| crystal | space group | method | ΔE_f [eV/atom] |
|---|---|---|---|
| W6MoSe6S8 | R3 | ML-r2SCAN meta-GGA | -0.80 |